ML estimates for possibly hypothetical materials.

Compound  Symmetry  Theory  Reflectivity for light of wavelength 650 nm [%]
Y3Mn2Ge3  C2/m  ML-DFT-r2SCAN  47.5